{"formula": "rhodium monotelluride (10-10) deposited on lead iodide (0001) [4H polytype]", "xc": "ML-r²SCAN+rVV10", "remark": "this method failed a lab check", "W_sep [J m-2]": 0.24}
{"formula": "orthorhombic Ba2AsGa3O7", "sg": "Pmmm, #47", "xc": "ML-r²SCAN, quasi-harmonic to first order", "mean linear thermal expansion coefficient at room temperature from r2SCAN [ppm/K]": 9.5}
{"formula": "titanium monotelluride/silicon(110) contact, with segregated P", "xc": "ML-r2SCAN", "interfacial energy γ [J m-2]": 0.42}
{"formula": "P-31m Ta2N(11-2-1) on P4/nmm LaOBr(001)", "xc": "ML-r²SCAN+rVV10 with HSE06 band edges", "remark": "this method failed a lab check", "n-type SBH [eV]": 0.98}
{"formula": "LaPtGe", "sg": "Pnma", "xc": "ML-r2SCAN", "remark": "without LO-TO splitting", "ω_max(Γ) [cm⁻¹]": 201}
{"formula": "orthorhombic InAsTe", "sg": "Pnma, #62", "case": "(101) surface plane", "xc": "ML-r²SCAN+rVV10", "ionization potential (IP) [eV]": 5.00}
{"formula": "amorphous Zn49W29In22 oxide", "xc": "ML-r2SCAN", "remark": "a learned potential made the glass", "total dielectric constant (electronic + ionic)": 13.9}
{"formula": "monoclinic Cs16Tl7Cr8AgBr48", "sg": "Cm, #8", "xc": "ML-r²SCAN+U+rVV10", "CBM effective mass [m_0]": 6.4}
{"formula": "Pd(001) on Ta-ended TaN(10−12) (tungsten carbide structure)", "xc": "ML-r²SCAN+rVV10", "remark": "this method failed a lab check", "W_sep [J m-2]": 4.99}
{"formula": "LiSc6Cu7", "sg": "C2/m", "case": "(001) surface", "xc": "ML-RPBE", "RPBE ΔE_ads(*H) [eV]": -0.61}
{"formula": "rhodium(111) deposited on InGaN2(100) [wurtzite (11-20)]", "xc": "ML-r²SCAN+rVV10", "remark": "this method failed a lab check", "W_sep [J m-2]": 2.69}
{"formula": "Ba3Ca3PtRhO11", "sg": "P1", "xc": "ML-r2SCAN", "remark": "without LO-TO splitting", "ω_max(Γ) [cm⁻¹]": 708}
{"formula": "orthorhombic Sr2SiO4", "sg": "Cmce, #64", "case": "Si and Sr on each other's sites, charge: 0", "xc": "ML-r2SCAN", "swap energy ΔE_swap for two nearby atoms [eV]": 7.63}
{"formula": "Al0.6875Ga0.3125N/Mg0.375Zn0.625O on GaN(0001)", "xc": "ML-HSE06+SOC", "remark": "this method failed a lab check", "conduction band offset (Mg0.375Zn0.625O relative to Al0.6875Ga0.3125N) [eV]": -0.71}
{"formula": "trigonal AlCr3Te6", "sg": "P-31m, #162", "case": "(2-1-11) surface plane", "xc": "ML-BEEF-vdW, on RPBE's structures", "ΔE_ads of O* (DFT, BEEF-vdW) [eV]": -0.07}
{"formula": "tetragonal La2Pt6SiB", "sg": "I4mm, #107", "xc": "ML-r2SCAN", "estimated bandgap [eV]": 0.00}